Surrogate-model predictions

An extra, interstitial Mn atom beside Ti on the Zr site in HfZrO4 [Pc] (an ordered alloy) was studied in ML-HSE06, where its binding energy evaluated at mid-gap equals 0.62 eV.
Within ML-estimated HSE06, the Ge_Si-Y_Si pair in α-quartz SiO2 [P3221] is found to have a binding energy (positive if they attract) (Fermi level at the valence band's top) of 0.28 eV.
Within estimated r2SCAN, interstitially diffusing Hf with charge +1 in WSe2 (bulk 2H) is found to have a diffusion barrier of 1.86 eV.
A complex of substitutional tantalum on the gallium sublattice and a nitrogen vacancy in wurtzite GaN was studied in ML-predicted HSE06, where its binding energy in the neutral charge state equals 2.11 eV.
A single Cu atom replacing Hf and an interstitial N atom on neighbouring sites in m-HfO2 was studied in ML-HSE06, where its binding energy (positive if they attract) (Cu_Hf(-3) + N_i(-3) → Cu_Hf–N_i(-6)) equals -1.06 eV.
The nearest-neighbour pair of Be on the In sublattice and As on the In sublattice in bixbyite In2O3 [Ia-3] was studied in estimated HSE06 (remark: shallow levels aren't counted), where its +2/+1 level, VBM-referenced equals 0.66 eV.
As(O) diffusing via V(O) with charge -1 in α-Al2O3 was studied in ML-predicted HSE06, where its migration enthalpy equals 4.75 eV.
Within ML-predicted HSE06, substitutional Te on the N site directly beside C at a site normally held by N in sinoite (Si2N2O) is found to have a fixed-charge binding energy (q = +1) of 0.44 eV.
Within estimated HSE06, an O_i interstitial beside a C atom occupying a S site in bulk 2H-MoS2 is found to have a complex binding energy for total charge -1 of 0.69 eV.
Ta in place of one Ga atom paired with a Ga_i interstitial in beta-Ga2O3 was studied in ML-estimated HSE06 (remark: shallow levels aren't counted), where its transition level above valence band (+5/+3) equals 2.45 eV.
N occupying one O site with a single Cl atom replacing O as its nearest neighbour in zircon-type ZrSiO4 was studied in surrogate HSE06, where its stabilization energy of the pair in Cl_O(+1) + N_O(+4) → Cl_O–N_O(+5) equals -0.94 eV.
Within ML-predicted HSE06, the Ge_Hf-Y_Si complex in HfSiO4 [I41/amd] (remark: shallow levels aren't counted) is found to have a location of ε(0/-1) above the valence band edge of 1.34 eV.